Predictions of a model fitted to DFT for known or invented materials.

- AgAlGe$_2$S$_3$Se$_3$ (P1), at a temperature of 300 K: ML-r²SCAN k$_L$ (no isotope scattering) 1.4 W/(m·K)
- potassium yttrium neptunium sulfide (K$_3$YNp$_2$S$_6$) (C2/m), at a temperature of 300 K: ML-r²SCAN+rVV10 k$_L$ (no isotope scattering) 4 W/(m·K)
- FNZn$_2$ (I-42d): ML-r²SCAN average LTC at 300 K excluding isotope scattering, from r2SCAN Boltzmann transport calculations 2.9 W/(m·K)
- AsPSiZn (I2$_1$2$_1$2$_1$), at a temperature of 300 K: ML-r²SCAN k$_L$ (no isotope scattering) 21 W/(m·K)